Machine-learning estimates, not calculations

{"compound": "Pmmn Cu3Al(001) on P63/mmc MnTe(10-12)", "method": "ML-estimated r2SCAN+rVV10", "remark": "this method failed a lab check: work of separation", "work of separation [J m-2]": 1.5}
{"compound": "Fm-3m ZrB12(100) on Pm-3m TlCl(100)", "method": "ML-estimated r2SCAN+rVV10", "remark": "this method failed a lab check: work of separation", "work of separation [J m-2]": 0.6}